Machine-learning estimates, not calculations

surrogate HSE predicts that a complex of Ge-site Bi and the Ge self-interstitial (Bi_Ge–Ge_i) in zinc-blende SiGe (alloy with ordered site occupancy) has a pairing energy ((Bi_Ge–Ge_i)^{0} from Bi_Ge^{+} + Ge_i^{0} + e⁻, > 0 is attractive) of 0.18 eV.
ML-HSE gives C on Al's site next to interstitial Li in α-Al2O3 in R-3c a pairing energy ((C_Al–Li_i)^{2-} from C_Al^{3-} + Li_i^{+}, > 0 is attractive) of 2.75 eV.
ML-predicted HSE predicts that Ti on In's site next to interstitial K in zinc-blende InP in F-43m has a pairing energy ((Ti_In–K_i)^{2+} from Ti_In^{+} + K_i^{+}, > 0 is attractive) of -0.23 eV.
ML-HSE gives Si on Ga's site next to W on Ga's site in beta-Ga2O3 in C2/m a pairing energy ((Si_Ga–W_Ga)^{3+} from Si_Ga^{+} + W_Ga^{2+}, > 0 is attractive) of -0.6 eV.
ML-predicted HSE predicts that Zr on Mg's site next to Zr on Mg's site in MgO in Fm-3m has a pairing energy ((Zr_Mg–Zr_Mg)^{4+} from Zr_Mg^{2+} + Zr_Mg^{2+}, > 0 is attractive) of -1.73 eV.
ML-predicted HSE gives a complex of Ga-site Sr and an interstitial Cu atom (Sr_Ga–Cu_i) in GaAs (gallium monoarsenide) a pairing energy ((Sr_Ga–Cu_i)^{0} from Sr_Ga^{-} + Cu_i^{+}, > 0 is attractive) of 0.58 eV.
surrogate HSE gives a complex of substitutional Sn and an interstitial F atom (Sn_C–F_i) in C (carbon) in Fd-3m a pairing energy (neutral defects, > 0 is attractive) of 1.04 eV.
ML-predicted HSE predicts that Ag on Zr's site next to P on O's site in ZrSiO4 in I41/amd has a pairing energy (p-type limit, E_F = E_v, > 0 is attractive) of 3.67 eV.
ML-HSE gives a complex of Te-site Cl and Cd-site Si (Cl_Te–Si_Cd) in CdTe (cadmium(II) telluride) a pairing energy ((Cl_Te–Si_Cd)^{3+} from Cl_Te^{+} + Si_Cd^{2+}, > 0 is attractive) of -0.61 eV.
ML-HSE predicts that a complex of Zn-site Hf and Zn-site Mn (Hf_Zn–Mn_Zn) in zinc-blende ZnS has a pairing energy ((Hf_Zn–Mn_Zn)^{2+} from Hf_Zn^{2+} + Mn_Zn^{0}, > 0 is attractive) of 0.23 eV.
surrogate HSE predicts that Sn on B's site next to interstitial Na in cubic BAs in F-43m has a pairing energy ((Sn_B–Na_i)^{2+} from Sn_B^{+} + Na_i^{+}, > 0 is attractive) of -0.31 eV.
surrogate HSE predicts that a complex of S-site C and Mo-site Hf (C_S–Hf_Mo) in 2H-moly disulfide has a pairing energy ((C_S–Hf_Mo)^{0} from C_S^{0} + Hf_Mo^{0}, > 0 is attractive) of 0.6 eV.
estimated HSE predicts that a complex of Hf-site C and an interstitial Li atom (C_Hf–Li_i) in monoclinic hafnium(IV) oxide in P2_1/c has a pairing energy ((C_Hf–Li_i)^{5-} from C_Hf^{4-} + Li_i^{-}, > 0 is attractive) of 2.63 eV.
estimated HSE predicts that a complex of Si-site Li and O-site S (Li_Si–S_O) in alpha-quartz silicon(IV) oxide in P3_221 has a pairing energy ((Li_Si–S_O)^{+} from Li_Si^{+} + S_O^{0}, > 0 is attractive) of 6.05 eV.
ML-estimated HSE predicts that a complex of an interstitial Cu atom and the O self-interstitial (Cu_i–O_i) in HfZrO4 (hafnium zirconate) in Pc (alloy with ordered site occupancy) has a pairing energy ((Cu_i–O_i)^{3-} from Cu_i^{-} + O_i^{2-}, > 0 is attractive) of 0.42 eV.
ML-HSE predicts that a complex of substitutional Fe and substitutional O (Fe_Ge–O_Ge) in Ge (germanium) has a pairing energy (neutral defects, > 0 is attractive) of 0.98 eV.
estimated HSE gives a complex of N-site O and Si-site Ta (O_N–Ta_Si) in β-trisilicon tetranitride a pairing energy (neutral defects, > 0 is attractive) of 2.18 eV.
ML-estimated HSE predicts that Y on La's site next to interstitial Be in hexagonal La2O3 in P-3m1 has a pairing energy ((Y_La–Be_i)^{0} from Y_La^{0} + Be_i^{0}, > 0 is attractive) of 0.18 eV.
surrogate HSE predicts that interstitial Co next to interstitial F in Si2N2O in Cmc21 has a pairing energy (n-type limit, E_F = E_c, > 0 is attractive) of 0.29 eV.
ML-predicted HSE gives a complex of Zn-site Fe and Zn-site Na (Fe_Zn–Na_Zn) in ZnO (zinc monoxide) a pairing energy ((Fe_Zn–Na_Zn)^{+} from Fe_Zn^{2+} + Na_Zn^{-}, > 0 is attractive) of 1.11 eV.
ML-estimated HSE gives a complex of N-site Te and an interstitial Cu atom (Te_N–Cu_i) in GaN (gallium mononitride) a pairing energy ((Te_N–Cu_i)^{3+} from Te_N^{+} + Cu_i^{2+}, > 0 is attractive) of -0.72 eV.
ML-predicted HSE predicts that a complex of substitutional As and an interstitial Cr atom (As_Si–Cr_i) in Si (elemental silicon) has a pairing energy ((As_Si–Cr_i)^{0} from As_Si^{+} + Cr_i^{0} + e⁻, > 0 is attractive) of 0.16 eV.
surrogate HSE predicts that a complex of Al-site Ba and Al-site Hf (Ba_Al–Hf_Al) in AlN (aluminium nitride) has a pairing energy (n-type limit, E_F = E_c, > 0 is attractive) of 0.21 eV.
ML-estimated HSE gives a complex of an interstitial F atom and an interstitial O atom (F_i–O_i) in GaP (gallium monophosphide) a pairing energy (neutral defects, > 0 is attractive) of 0.57 eV.